These calculated values have been blurred a little, so none is exact

Formula & Case & Theory & Location of ε(+4/+3) above the valence band edge [eV] \\
\hline
monoclinic HfO2 & complex of nitrogen replacing an oxygen atom and a vacancy on the oxygen site & approximate HSE06 & 1.16 \\